Throughout this document, values are a machine-learned model's estimates of what the named functional would produce, not calculations or measurements. Some random noise has been added.

Going by ML-predicted r²SCAN, the interfacial segregation energy for an extra Hf atom between lattice sites at the plane of contact between BaGe6 and Si (001) (remark: an idealized interface) should be -2.6 eV.
We report the ML-predicted r²SCAN best-site segregation energy for the N-on-Si substitution at the Si (110) face beneath a layer of Be (remark: an idealized interface) as about -2.5 eV.
We consider an interstitial Ru atom at the Yb/Si (111) interface (remark: an idealized interface), for which the ML-predicted r²SCAN energy of segregation (dopant at the optimal interface site minus dopant in the semiconductor) is -2.6 eV.
In this work, the dopant segregation energy (positive if the dopant prefers the semiconductor interior to every interface site) for Bi at a site normally held by Si at the Si (111) face beneath a layer of Er5Si3 (Mn5Si3 type) (remark: an idealized interface) at the ML-predicted r²SCAN level is -2.51 eV.
